ML-r²SCAN with HSE06 band edges gives InAs(110) contacted by NiBi2 (remark: this method failed a lab check) a φ_Bn of -0.34 eV. ML-DFT (r2SCAN) predicts that Sn as a dilute alloying solute in Hf (hafnium) in P63/mmc, no. 194 has an E_sol relative to the pure solute element of -0.83 eV. ML-DFT (r2SCAN) predicts that ordered In1.5Al0.5Sr in Cmmm, no. 65 has a compression modulus of 38.0 GPa. ML-r²SCAN+rVV10 predicts that a-Si0.58N0.26B0.1O0.06 (density 2.405 g/cm³) (remark: a learned potential made the glass) has an E_form of -0.55 eV atom⁻¹. ML-r²SCAN with HSE06 band edges gives InP(001) contacted by SrSi (remark: this method failed a lab check) a φ_Bn of 0.07 eV. ML-DFT (r2SCAN) gives VInSn4 in P4/mcc, no. 124 a modulus of rigidity of 24.7 GPa. ML-hybrid DFT (HSE06) predicts that amorphous Si27S73 (remark: a learned potential made the glass) has an estimated bandgap without tail states of 3.82 eV. ML-OFR2 predicts that Ta3NiAg3Ru2 in P4/nmm, no. 129 has an enthalpy of formation of -0.16 eV atom⁻¹. ML-HSE06 with spin–orbit coupling predicts that the In0.3125Ga0.6875As0.5625Sb0.4375/Al0.875In0.125As heterojunction on a (110) GaP substrate (remark: this method failed a lab check) has a conduction band offset of In0.125Al0.875As with respect to In0.3125Ga0.6875As0.5625Sb0.4375 of 0.14 eV. ML-r²SCAN+rVV10 with HSE06 band edges predicts that the Sr(111)–rock salt-type KCl(110) interface has a φ_Bn of 0.96 eV. ML-DFT (r2SCAN) predicts that a-As0.55Te0.26In0.19 (remark: a learned potential made the glass) has a dielectric constant κ (static) of 22.4. an ML model of the study of adsorption in HSE06 (starting from r²SCAN's structures) gives Ti2CPb MAX phase (10-10) a DFT-HSE06 adsorption energy of atomic hydrogen of -0.29 eV. ML-r²SCAN+rVV10 with HSE06 band edges gives the Mg_Ga defect in ordered Ga0.25Al0.75Sb in P-43m, no. 215 (in the growth that favours it most) (remark: further charges may be stable) a formation energy with the Fermi level at midgap of 0.39 eV. ML-DFT (r2SCAN) predicts that Ba2AlPaO6 in C2/c has an ion-clamped dielectric constant of 3.99. ML-r²SCAN+rVV10 with HSE06 band edges gives Fd-3m PrMg2(110) on Pna21 CdP2(100) (remark: this method failed a lab check; 4f levels left out) a φ_Bn of 0.81 eV. ML-RPBE predicts that the (10-10) surface of Y2TaNi9 in P-3 has an E_ads(N) from RPBE of -0.97 eV. an ML model of a dielectric-dependent hybrid with spin–orbit coupling predicts that the La0.5Y0.5Al0.75In0.25O3/AgSbO3 heterojunction on a (001) La0.5Bi0.5Al0.25Sc0.75O3 substrate (remark: this method failed a lab check) has a valence band offset of La0.5Y0.5Al0.75In0.25O3 with respect to AgSbO3 of -0.88 eV. ML-r²SCAN+rVV10 gives monolayer MoSSe (Se side down) on TiS2 an unrelaxed separation energy per unit area of 0.30 J/m^2. ML-r²SCAN, quasi-harmonic to first order gives Ti4IrRh in P-31m, no. 162 an α_V/3 at room temperature (r2SCAN) of 7.4 10⁻⁶/K. ML-r²SCAN+rVV10 gives a bcc W(110)/cubic CoGa(111) junction (remark: this method failed a lab check) a separation work of 5.00 J/m^2. ML-DFT (r2SCAN) gives GdWO3 (001) in Pnma, no. 62 a surface energy per unit area of 1.59 J/m^2. ML-DFT (r2SCAN) gives K4Al4Ge12Si7 in Pnma a modulus of rigidity of 46.2 GPa. ML-hybrid DFT (HSE06) predicts that the As_Si defect in Si (silicon) in Fd-3m, no. 227 (remark: further charges may be stable) has a (+1/0) level relative to the valence band maximum of 1.12 eV. ML-r²SCAN+rVV10 predicts that LiTlZnTe2 in C2/m, no. 12 (temperature: 300) has an isotopically pure average lattice thermal conductivity at room temperature (r2SCAN, BTE) of 0.52 W/m·K. an ML model of a dielectric-dependent hybrid with spin–orbit coupling predicts that the PbHf0.5Zr0.5O3/BaTiO3 heterojunction on a (001) LaLuO3 substrate (remark: this method failed a lab check) has a valence band offset of PbZr0.5Hf0.5O3 with respect to BaTiO3 of 0.32 eV. ML-r²SCAN+rVV10 predicts that Fr3TlNi2Sn6I20 in P312, no. 149 has an enthalpy of formation of -0.70 eV atom⁻¹. ML-r²SCAN+rVV10 gives a cubic LaSe(100)/tetragonal Ba2SnO4(001) junction (remark: this method failed a lab check) a separation work of 0.71 J/m^2. ML-DFT (r2SCAN) gives a-Al0.55Si0.35Ti0.1O1.72 (remark: a learned potential made the glass) an E_form of -3.04 eV atom⁻¹. ML-DFT (r2SCAN) predicts that 4H-SiC(0001) contacted by Zr2Si has an energy per unit interface area of 1.65 J/m^2. ML-hybrid DFT (HSE06) gives CsKV2Cl8 in R-3 an ion-clamped dielectric constant of 2.74. ML-r²SCAN+rVV10 with HSE06 band edges gives the Te_Ag defect in AgInTe2 (silver indium telluride) in P-4m2, no. 115 (in the growth that favours it most) (remark: further charges may be stable) a formation energy with the Fermi level at midgap of 1.33 eV. ML-DFT (r2SCAN) predicts that Ca6CBi2 in P-3m1, no. 164 has a Drude plasma frequency of 1.98 eV.